## CoSn₃Sb [Pnma, #62]
ML-r²SCAN+rVV10 results
predicted band gap with SOC: 0.00 eV

## rock-salt TbN(100)/monoclinic In₂Ge₂O₇(010) junction
ML-r²SCAN+rVV10 results
minimum atom–atom distance between film and substrate: 2.18 Å

## La4Mo3O12 [P-1], at 300 K
ML-r²SCAN+U results
LTC along the c-axis: 4.0 W/m·K

## Pd₂Mg [P6₃/mmc, #194]
ML-r²SCAN results
R at λ = 550 nm: 59.4 %

## Ni5NbTi2 [I4/mmm]
ML-BEEF-vdW results
magnitude of the spin polarization at the Fermi level: 6.5 %

## Bi₃CoBr₁₂ [R-3, #148]
ML-r²SCAN+U+rVV10 results
magnetic energy difference ΔE = E_other − E_FM (lowest-energy other order): -1 meV per magnetic atom

## NbICoAl [P4mm, #99]
ML-r²SCAN results
stiffness coefficient c11: 146 GPa

## Bi₇SbAs₈O₂₄ [I-4m2, #119]
ML-r²SCAN+rVV10 results
mean atomic volume: 15.7 Å³ per atom

## Fm-3m ThO2(110) on Pm-3m SrTiO3(110), fit 3
ML-r²SCAN+rVV10 with HSE06 band edges results
conduction-band edge of ThO₂ above that of SrTiO₃: 2.79 eV

## Ba2SrGe6O12As2 [P-3]
ML-HSE06 results
reflectance in the transparent region below the gap: 0.090

## In₀.₁₈₇₅Ga₀.₈₁₂₅As₀.₁₈₇₅Sb₀.₈₁₂₅/In₀.₇₅Al₀.₂₅As₀.₄₃₇₅P₀.₅₆₂₅ interface (substrate: InP(001))
ML-HSE06 + spin-orbit coupling results
predicted band gap E_g of In₀.₁₈₇₅Ga₀.₈₁₂₅As₀.₁₈₇₅Sb₀.₈₁₂₅: 0.458 eV

## SnCa [Pnma, #62]
ML-r²SCAN results
longitudinal speed of sound: 4.20 km s⁻¹